These calculated values have been blurred a little, so none is exact.

Entry for C on O's site next to Ta on Hf's site in HfZrO4 (Pc, an ordered alloy): approximate hybrid DFT (HSE06) association energy (energy cost of separating the pair) for (C_O–Ta_Hf)³⁻ from C_O²⁻ + Ta_Hf⁻ = 0.4 eV.
Within approximate hybrid DFT (HSE06), the acceptor ionization energy (-/0) for the point defect Fᵢ in monoclinic ZrO₂ (remark: the host may rearrange around F_i(0); F_i can rearrange into a lower defect) comes to 1.34 eV.
The table lists the approximate DFT (r2SCAN) association energy (energy cost of separating the pair) for (Hf_Al–Hᵢ)⁻ from Hf_Al⁰ + Hᵢ⁻ for Hf on Al's site next to interstitial H in θ-Al2O3 (C2/m) as about 0.9 eV.
Evaluating the association energy (energy cost of separating the pair) for Fermi level at the host's own trapped hole's level for the (Al_Zr + Mg_Zr) complex in monoclinic ZrO₂ (remark: the host may rearrange around Al_Zr–Mg_Zr(+2); the host may rearrange around Al_Zr(+1); the host may rearrange around Mg_Zr(+2)) with approximate hybrid DFT (HSE06) gives 0.6 eV.
The formation energy of a vacancy for titanium-vacancy-assisted migration of titanium-site platinum in hcp Ti, according to approximate DFT (r2SCAN), is about 2.76 eV.
At the approximate DFT (r2SCAN) level, the Arrhenius activation energy for diffusion for Si migration by the vacancy mechanism in Ti (P63/mmc, hcp, on Ti's site, paired with a vacancy of Ti) is about 3.3 eV.
